Cr on top of BP(001) by ML-DFT-r2SCAN => interface energy 1.9 J/m2
BeO(10-10)/As2O5(110) by ML-r2SCAN+rVV10 (remark: this method failed a lab check) => interfacial work of separation 0.9 J/m2
hexagonal Mg4Ti6Nb5N5 [P-62m, hexagonal] by ML-DFT-HSE06 => predicted bandgap energy 0.0 eV
tetragonal Ag3MgMn12 [P4/mmm, tetragonal] by ML-DFT-r2SCAN => ΔHf 0.0 eV per atom
monoclinic BaTi5O11 [P2_1/c, monoclinic], Ta-for-Ti substitution, under the most favorable growth conditions for the defect by ML-r2SCAN with HSE06 band edges (remark: further charges may be stable) => formation energy with the Fermi level at midgap -1.4 eV
rhombohedral V3Te2Pd3S4 [R-3m, rhombohedral], S diffusing interstitially, path: the easiest by ML-r2SCAN on a learned potential's paths => activation barrier for hopping 0.7 eV
Gd(B6H4O3Ir)(SO4)·2H2O [P-1], (010) surface by ML-r2SCAN+rVV10 => ionization potential 5.3 eV
monoclinic ordered Mg0.4Zn0.6Te0.2S0.8 [P2_1, monoclinic], Bi-for-Te substitution by ML-r2SCAN with HSE06 band edges (remark: further charges may be stable) => (1−/0) defect level above the top of the valence band 1.4 eV